Surrogate-model predictions

compound	theory	remark	work of separation [J/m²]
P63/mcm Ta5N6(0001) on Fm-3m SrO(100)	estimated r2SCAN+rVV10	this method failed a lab check: work of separation	1.7
BeSe(110) on a Zn₃Mo₂O₉(001) substrate	estimated r2SCAN+rVV10	-	0.7
W₅Si₃(100) on an InBi(001) substrate	estimated r2SCAN+rVV10	-	1.6
P213 RhSi(100) on Fm-3m NiSi2(111)	estimated r2SCAN+rVV10	-	2.4
TmAu(110) on a BaMg₂Sb₂(101̄1) substrate	estimated r2SCAN+rVV10	this method failed a lab check: work of separation	1.1
Bi₁₂SiO₂₀(100) on a BaSnF₆(101̄0) substrate	estimated r2SCAN+rVV10	-	0.5
NiAl(110) on an orthorhombic perovskite-type NaTaO₃(001) substrate	estimated r2SCAN+rVV10	this method failed a lab check: a work of adhesion's change between two substrates	1.1
YNi₂(100) on a TaAs₂(201̄) substrate	estimated r2SCAN+rVV10	-	2.9
Zr(0001) on a ZrRh₃(100) substrate	estimated r2SCAN+rVV10	-	5.7
HfB₂(112̄0) on a LaRh₂(100) substrate	estimated r2SCAN+rVV10	-	4
P6/mmm TaB2(0001) on P63/mmc ZrNi3(0001)	estimated r2SCAN+rVV10	-	5
I4/mmm Pa(110) on I-43d Y2C3(100)	estimated r2SCAN+rVV10	-	3.5